Estimated by a model fitted to DFT

Crystal & Theory & Work of separation [J/m²] \\
\hline
BaSe(100)/WO$_3$(001) interface & ML-predicted r²SCAN+rVV10 & 0.37 \\
P6/mmm La10Si8O3(10-10) on P63/mmc Nb4AlC3(0001) & ML-predicted r²SCAN+rVV10 & 2.8 \\